Predictions of a model fitted to DFT (not calculations)

With ML-HSE06, we obtain for K₆Bi₂PN [P6₃/m] a predicted band gap with SOC of 0.67 eV.